Estimated by a model fitted to DFT

P63/mmc Mg (10-11) grown on Pm-3m SrMg (100) by ML-r2SCAN+rVV10 → work of interfacial separation 1.34 J m⁻²
P63/mcm Nb5N6 (0001) grown on R-3 ZnGeO3 (0001) by ML-r2SCAN+rVV10 (remark: this method failed a lab check: work of separation) → work of interfacial separation 3.34 J m⁻²